# Estimates from a network trained on simulations for known or invented materials (not first-principles results)

With ML-r²SCAN, we obtain for orthorhombic CrPd₂Si₃ (space group #26) a predicted E_g of 0.00 eV. Calculations on the Fe–Ge exchange defect in orthorhombic Nb₅Fe₈GeTePt₅ (space group #62) (charge: 0) with ML-r²SCAN yield a ΔE for site exchange of a nearby atom pair of 0.21 eV. Calculations on a NbO(100)/PtSe₂(0001) junction with ML-r²SCAN+rVV10 (remark: this method failed a lab check) yield a work of separation (WoS) of 2.28 J m-2. Calculations on KLiCdBr4 (space group P21/m) with ML-r²SCAN+rVV10 yield a hole effective mass m_h* of 1.57 m_e. Calculations on monoclinic ScHfO₃F (100) (space group #14) with ML-r²SCAN+rVV10 yield an ionisation energy of 7.34 eV. Calculations on an As-on-Sb antisite in trigonal Mg₂ZnSbAs (space group #156) (under the most favorable growth conditions for the defect) with ML-r²SCAN+rVV10 with HSE06 band edges (remark: further charges may be stable) yield a formation energy (E_F = E_g/2) of 0.02 eV. With ML-r²SCAN+rVV10, we obtain for monoclinic H₉C₂N₄O₃F₂ (space group #10) a predicted E_g of 4.51 eV. Calculations on triclinic Fe₃SbF₈ (space group #1) with ML-r²SCAN yield a predicted E_g of 0.76 eV. Calculations on monoclinic Sc₆AsTe₃Se₂ (021) (space group #12) with ML-r²SCAN yield a work function φ of 3.33 eV. Calculations on a film of Cu(001) on Al₂SiO₅(001) with ML-r²SCAN+rVV10 with HSE06 band edges yield an n-type SBH of 3.48 eV. With ML-r²SCAN+rVV10, we obtain for a GdTaO₄(010)/La₂O₂S(0001) junction (remark: this method failed a lab check) a work of separation (WoS) of 1.18 J m-2. With ML-evGW0, we obtain for monoclinic BiAlTe₃ (space group #9) a predicted E_g of 1.53 eV.